ML-DFT-r2SCAN predicts that rhombohedral Mn<sub>2</sub>Cu<sub>2</sub>Se<sub>3</sub>S (space group R-3m, no. 166) has an ω<sub>p</sub> of 2.9 eV.

ML-r²SCAN+rVV10 gives monoclinic Ag<sub>2</sub>SnSe<sub>2</sub>S (space group Cc, no. 9) an ω<sub>p</sub> of 0.6 eV.